Estimated by a model fitted to DFT

Task: estimate the ML-predicted HSE06 result for Ba on Al's site next to S on N's site in wurtzite AlN (remark: shallow levels aren't counted).
Answer: E_C − ε(+2/+1) 4.93 eV

Q: What does ML-predicted HSE06 give for the nearest-neighbour configuration of O on the C sublattice and interstitial Na in C (space group Fd-3m) (remark: shallow levels aren't counted)?
A: The charge transition level (0/-1) below the conduction band minimum is 1.92 eV.

Q: What does ML-estimated HSE06 give for the N-on-As substitution and substitutional P on the Ga site on neighbouring sites in zinc-blende GaAs (remark: shallow levels aren't counted)?
A: The energy of the +2/+1 transition below the conduction band bottom is 1.1 eV.

Q: What does ML-HSE06 give for the nearest-neighbour pair of a single Be atom replacing Al and one Zr atom in place of a host Al atom in alpha-Al2O3 (space group R-3c) (remark: shallow levels aren't counted)?
A: The E_C − ε(+1/0) is 7.36 eV.

Q: What does estimated HSE06 give for substitutional Fe on the Hf site as a nearest neighbour of a single F atom replacing O in polar orthorhombic HfO2 (remark: shallow levels aren't counted)?
A: The depth of the 0/-1 level below the CBM is 3.02 eV.

Task: estimate the surrogate HSE06 result for carbon at an oxygen site next to an extra, interstitial sodium atom in monoclinic ZrO2 (remark: shallow levels aren't counted).
Answer: +5/+4 thermodynamic level below the CBM 2.5 eV